{"formula": "RhWAs4", "sg": "P3m1", "xc": "ML-r2SCAN+rVV10", "atomic volume [Å³/atom]": 17.7}
{"formula": "rhodium arsenide Rh7As", "sg": "No. 225", "xc": "ML-r2SCAN", "T_D [K]": 454}